Machine-learning estimates, not calculations

- AgYTe2(101) (P-421m) with a Ta(110) (Im-3m) overlayer: surrogate r2SCAN+rVV10 (remark: this method failed a lab check: work of separation) work of separation 2.04 J/m²